Output of a DFT surrogate for real and hypothetical materials (not calculations).

Cd2Pd2O7 (Fd-3m); ML-r2SCAN meta-GGA; orientation-averaged linear expansion coefficient α(300 K) 8.4 ppm/K
La3Th3TaSe13 (R3, no. 146); ML-r2SCAN, quasi-harmonic to first order; α_V/3 at 300 K (r2SCAN) 11.7 ppm/K
HgPdSeO6 (P-31c, no. 163); ML-r2SCAN, quasi-harmonic to first order; α_V/3 at 300 K (r2SCAN) 7.3 ppm/K
In3Sn4Ge2Bi3 (C2/m, no. 12); ML-r2SCAN, quasi-harmonic to first order; α_V/3 at 300 K (r2SCAN) 18.6 ppm/K
CaY12Zn2Co9 (P-62m); ML-r2SCAN, quasi-harmonic to first order; α_V/3 at 300 K (r2SCAN) 11.8 ppm/K
TaV6Ga2GeC2 (P3m1, no. 156); ML-r2SCAN meta-GGA; orientation-averaged linear expansion coefficient α(300 K) 7.6 ppm/K
Hf3WN6 (Cmc2_1, no. 36); ML-r2SCAN meta-GGA; orientation-averaged linear expansion coefficient α(300 K) 6.2 ppm/K
Gd(CN2)F (Pnma, no. 62); ML-r2SCAN, quasi-harmonic to first order; α_V/3 at 300 K (r2SCAN) 10.9 ppm/K